Calculated results with some random noise added

Q: What does approximate r2SCAN give for Ag atom at an interstitial site carrying total charge +1 in bulk hexagonal BN?
A: The diffusion barrier (within the (0 0 1) plane) is 0.12 eV.

Task: estimate the approximate HSE06 result for Fe_i in charge state +3 in GeO2 (rutile, unpaired electrons: 1) (remark: By the program's test, r2SCAN's top is a crossing of two electronic states, and not a smooth saddle; If the spin changes on the way, to 3 unpaired electrons, the barrier in r2SCAN in the smaller cell could be as low as 1.03 eV; If the spin changes on the way, to 5 unpaired electrons, the barrier in r2SCAN could be as low as 0.42 eV; In HSE06 the form with 5 unpaired electrons is 0.19 eV lower, and its own barrier is 0.32 eV).
Answer: migration energy (along [0 0 1]) 1.71 eV